Rough figures, taken from calculations and perturbed at random.

Our approximate r2SCAN+rVV10 with HSE06 band edges estimate of the hole Schottky barrier for TaSi2(10-10)/KAs(001) (remark: this method failed a lab check: a barrier's change between two metals on one substrate) is about 0.90 eV.
For the BiAl0.5Sc0.5O3/SrSn0.75Ti0.25O3 heterojunction on a (001) SrSn0.75Ti0.25O3 substrate, approximate dielectric-dependent hybrid with spin–orbit coupling gives the valence band lineup (BiAl0.5Sc0.5O3 measured from SrSn0.75Ti0.25O3) as about 0.7 eV.
The table lists the approximate r²SCAN activation energy for diffusion for vacancy-mediated vanadium diffusion on the Ta sublattice in bcc Ta as about 3.6 eV.
Density functional theory with approximate r2SCAN+rVV10 with HSE06 band edges puts the hole Schottky barrier for TaNi2(001)/PbSe(100) (remark: this method failed a lab check: a barrier's change between two metals on one substrate) at 0.5 eV.
Checked the approximate HSE06 complex binding energy (Mg(Hf)^{-} + Mg(Hf)^{-} → (Mg(Hf)-Mg(Hf))^{2-}, energy released on pairing) for substitutional Mg on the Hf site complexed with substitutional Mg on the Hf site (Mg(Hf)–Mg(Hf)) in ordered Hf0.5Zr0.5O2 (Pc, long-range-ordered alloy) (remark: the host may rearrange around Mg_Hf–Mg_Hf(-2)) and got about 1.46 eV.
Here the ΔE (substituting for Ge in bulk Si0.75Ge0.25, relative to the main interface site) for the Si0.75Ge0.25/Si(110) heterostructure with an interfacial Ge or Si atom replaced by Te (1.19×10¹⁴ atoms/cm²) (remark: the alloy is an ordered stand-in) is given by approximate r²SCAN as 0.0 eV.
Approximate r²SCAN puts the solute energy difference (germanium interior minus silicon interior) for Tl in place of Ge or Si at the interface of Ge on Si(001) (1.69×10¹⁴ per cm²) at -0.48 eV.
At the approximate r2SCAN+rVV10 with HSE06 band edges level, the valence band lineup (As2Te3 measured from MnSe) for As2Te3(001) grown on MnSe(100) is -0.26 eV.
Method: approximate r2SCAN (VASP, relaxed); property: ΔE_seg (bulk reference); structure: the Ga-on-Ge defect in atomic layer 2 (site 2, next to 1 Ge and 3 Si atoms) of the Si0.5Ge0.5/amorphous Ti0.33(Si,Ge)0.67 junction, sample 4; value: about -0.37 eV.
With the approximate HSE06 functional, the transition level ε(2+/+) measured down from the CBM for the Cu interstitial complexed with substitutional Lu on the Hf site (Cu(i)–Lu(Hf)) in baddeleyite-type HfO2 works out to 5.50 eV.
For a system consisting of PtS(100) grown on LaSeF(0001), the approximate r2SCAN+rVV10 with HSE06 band edges valence band lineup (PtS measured from LaSeF) is about 0.8 eV.
Evaluating the conduction band lineup (In2Se3-tet measured from SnSe2) for an In2Se3-tet/SnSe2 van der Waals heterostructure (remark: unreliable, as it has next to no gap) with approximate r2SCAN+rVV10 with HSE06 band edges gives 0.97 eV.
As for an O-site vacancy complexed with substitutional Y on the Hf site (V(O)–Y(Hf)) in ordered Hf0.5Zr0.5O2 (Pc, long-range-ordered alloy), the complex binding energy (Y(Hf)^{-} + V(O)^{+} → (Y(Hf)-V(O))^{0}, energy released on pairing) with approximate HSE06 comes out at 0.7 eV.
